Machine-learning estimates, not calculations

{"compound": "theta-Al2O3", "system": "interstitial beryllium beside a nickel atom occupying an aluminum site", "method": "surrogate HSE06", "remark": "shallow levels aren't counted", "(+1/0) level measured from the valence band maximum [eV]": 4.69}